Surrogate-model predictions.

According to ML-r2SCAN+rVV10, an Al(111) coating on ζ-Fe2N-structured V2C(111) (remark: this method failed a lab check) has a work of separation of 3.15 J/m².